Surrogate-model predictions

alpha-GaN, Nb_Ga-V_Ga pair; ML-HSE06; energy lowering upon pairing, Nb_Ga(+2) + v_Ga(-2) → Nb_Ga–v_Ga(0) 2.82 eV
corundum (Al2O3), Ge_Al-Sn_Al pair; ML-predicted HSE06; stabilization energy of the pair in Ge_Al(-3) + Sn_Al(-1) → Ge_Al–Sn_Al(-4) -0.19 eV
hexagonal GeO2, B_Ge-Be_Ge pair; estimated HSE06; neutral binding energy 1.3 eV
Si-I, Cu atom at an interstitial site beside Bi substituting for Si; surrogate HSE06; energy gain upon Bi_Si(0) + Cu_i(0) → Bi_Si–Cu_i(0) 0.31 eV
bulk 2H-WSe2, nearest-neighbour pair of a single Mg atom replacing W and the V_W defect; surrogate HSE06; complex binding energy for total charge -3 0.71 eV
low quartz (SiO2), O interstitial beside N at an O site; ML-predicted HSE06; binding energy (positive if they attract) (between neutral defects) 2.02 eV
h-BN, Ti_B-K_i pair; ML-HSE06; binding energy (positive if they attract) (Fermi level at mid-gap) 0.74 eV
cubic diamond (C), vacancy of C next to interstitial Li; ML-HSE06; fixed-charge binding energy for v_C(-2) + Li_i(0) → v_C–Li_i(-2) 6.71 eV
zinc-blende GaAs [F-43m], Mn_Ga-Zn_Ga complex; ML-HSE06; neutral binding energy 0.42 eV
bixbyite In2O3 [Ia-3], H atom at an interstitial site beside substitutional S on the O sublattice; ML-estimated HSE06; binding energy, neutral complex from neutral partners 0.15 eV
rutile SnO2, substitutional Ni on the Sn sublattice paired with a F interstitial; ML-predicted HSE06; binding energy of the neutral pair 0.69 eV
wurtzite ZnO [P63mc], nearest-neighbor pair of a C interstitial and a K_Zn substitution; ML-estimated HSE06; binding energy (Fermi level at mid-gap) 1.41 eV
4H-SiC, manganese on the carbon site next to substitutional oxygen on the carbon sublattice; ML-estimated HSE06; pair binding energy at total charge 0 1.47 eV
beta-Ga2O3, Ca replacing a Ga atom next to substitutional Si on the O sublattice; estimated HSE06; binding energy, neutral complex from neutral partners 2.24 eV
rock-salt MgO, extra Fe atom between lattice sites next to Ca substituting for Mg; surrogate HSE06; binding energy with the Fermi level at mid-gap 0.09 eV
rutile TiO2 [P42/mnm], Ga on O's site next to Se on O's site; surrogate HSE06; binding energy of the neutral pair 0.47 eV
wurtzite BeO, Na_Be-Re_Be pair; surrogate HSE06; complex binding energy with E_F at mid-gap 0.83 eV
wurtzite AlN [P63mc], Ge at an Al site paired with I replacing a N atom; ML-predicted HSE06; defect-pair binding energy for Ge_Al(-1) + I_N(0) → Ge_Al–I_N(-1) 1.35 eV
zinc-blende SiGe, interstitial O paired with an interstitial C atom at nearest-neighbour distance, an ordered alloy; estimated HSE06; binding energy (positive if they attract) (Fermi level at the valence band's top) 1.11 eV
cubic CeO2, Ga in place of one Ce atom paired with Mg substituting for Ce; surrogate HSE06; charge-conserving binding energy for Ga_Ce(-1) + Mg_Ce(0) → Ga_Ce–Mg_Ce(-1) 0.81 eV
bixbyite Y2O3, substitutional Nb on the Y sublattice beside a B atom occupying an Y site; surrogate HSE06; fixed-charge binding energy (q = +2) 0.76 eV
monoclinic HfO2, Mg on Hf's site next to interstitial O; surrogate HSE06; binding energy for all-neutral constituents 1.41 eV
HfZrO4 [Pc], Na replacing a Hf atom next to a Cu atom at an interstitial site, an ordered alloy; estimated HSE06; pair binding energy for a Fermi level at the host's own trapped hole's level 0.23 eV
crystalline InGaZnO4, with Ga and Zn ordered in rows, Co_i-O_i complex; ML-estimated HSE06; binding energy for E_F pinned at the conduction band's bottom 1.32 eV
β-Si3N4, C_Si substitutional defect and B occupying one Si site on neighbouring sites; surrogate HSE06; complex binding energy, B_Si(-1) + C_Si(0) → B_Si–C_Si(-1) 0.07 eV
monoclinic ZrO2 [P21/c], nearest-neighbor pair of phosphorus at a zirconium site and substitutional calcium on the zirconium sublattice; ML-estimated HSE06; binding energy (positive if they attract) (Fermi level at the conduction band's bottom) -0.48 eV
In0.5Ga0.5As, with In and Ga in alternate (001) planes (the real alloy is mostly random), La substituting for Ga as a nearest neighbour of H at an interstitial site; ML-estimated HSE06; complex binding energy with E_F at mid-gap 0.27 eV
zinc-blende GaSb [F-43m], complex of substitutional F on the Sb sublattice and substitutional Si on the Sb sublattice; ML-estimated HSE06; complex binding energy, F_Sb(+2) + Si_Sb(-1) → F_Sb–Si_Sb(+1) 0.4 eV
zinc-blende InP [F-43m], As on In's site next to S on P's site; ML-predicted HSE06; neutral-state association energy 0.71 eV
HfSiO4 [No. 141], vanadium in an interstitial position complexed with hydrogen in an interstitial position; surrogate HSE06 hybrid DFT; complex binding energy for H(i)^{-} + vanadium(i)^{-} → (H(i)-vanadium(i))^{2-} (energy cost of separating the pair) 0.43 eV
bulk 2H-MoS2, Re on the Mo site beside In on the Mo site; estimated HSE06; Fermi-level-dependent binding energy at mid-gap 0.86 eV